formula & space group & theory & bulk modulus K [GPa] \\
\hline
RbAcTe$_2$ & P6$_3$/mmc & ML-r2SCAN meta-GGA & 24.4 \\
Cs$_2$Nb$_4$C$_2$Se$_3$S & P6$_3$/mmc & ML-GGA-PBEsol & 79 \\
AuSbTeS & Cc & ML-r2SCAN+rVV10 & 23.7 \\
PMnSnO$_6$ & Pc & ML-r2SCAN+U & 180 \\
Ni$_3$N$_2$ & P$\bar{3}$m1 & ML-r2SCAN meta-GGA & 209 \\
Be4P2Te & P3m1 & ML-r2SCAN+rVV10 & 85 \\
BaMgInGa$_5$As$_6$ & P4/mmm & ML-r2SCAN+rVV10 & 57 \\
Hf$_2$PN$_3$ & Pnma & ML-r2SCAN meta-GGA & 238 \\
Cs$_6$Cl$_5$F & I$\bar{4}$3m & ML-r2SCAN meta-GGA & 15.1 \\
FeGa$_7$(AlNb$_4$O$_{16}$)(NbO$_4$)$_5$ & P1 & ML-r2SCAN+U & 183 \\
Rh$_6$BSb$_2$ & C2/m & ML-r2SCAN meta-GGA & 207 \\
Rh7PtIn2Al2 & Pm & ML-r2SCAN meta-GGA & 208 \\